Machine-learning estimates, not calculations

compound  space group  system  method  result
YF3  -  diffusing Sn interstitials with charge +4, orthorhombic  ML-estimated HSE06  migration barrier 2.08 eV
TiO2  P42/mnm  zinc hopping via vacancies, rutile, on Ti's site, paired with a vacancy of Ti, charge -4  surrogate r2SCAN  migration barrier 1.72 eV
ZrO2  -  interstitial As atoms, q = +1, tetragonal  surrogate r2SCAN  migration barrier 1.33 eV
bulk hexagonal BN  -  Nb(i)(+1)  estimated r2SCAN  migration barrier 0.37 eV
ZnS  F-43m  Li_i with charge +1, zinc-blende  ML-predicted r2SCAN  migration barrier 0.59 eV
Cu  -  O_Cu + V_Cu complex, fcc  ML-estimated r2SCAN  migration energy 0.69 eV
SiC  -  La_Si–V_Si complex carrying total charge +3, 3C  ML-r2SCAN  long-range migration barrier 6 eV
MgO  -  Cr(i)(+2), rock-salt  ML-estimated HSE06  kinetic barrier to long-range diffusion 0.69 eV
ZrSiO4  I41/amd  Ca migration by the interstitial mechanism, zircon-type, charge +2  surrogate HSE06  activation energy for migration 0.3 eV
SiO2  -  Br_i carrying total charge -1, α-quartz  ML-predicted r2SCAN  diffusion barrier 0.24 eV
BeO  P63mc  vacancy-mediated Fe diffusion, wurtzite, on Be's site, paired with a vacancy of Be, charge -3  ML-HSE06  hopping barrier for long-range diffusion 2.04 eV
rhombohedral YOF  -  interstitial W atom carrying total charge +1  ML-r2SCAN  diffusion barrier 1.88 eV
AlN  P63mc  Re migration by the interstitial mechanism, wurtzite, charge +3  estimated r2SCAN  migration barrier 2.34 eV
GaN  -  substitutional Na on the Ga sublattice diffusing with a Ga vacancy with charge -5, wurtzite  ML-predicted HSE06  kinetic barrier to long-range diffusion 2.23 eV
θ-Al2O3  -  +2 state of Te_O–V_O pair  estimated HSE06  long-range migration barrier 3.09 eV
Y2O3  -  S on interstitial sites, q = -2, bixbyite  surrogate HSE06  migration barrier 1.62 eV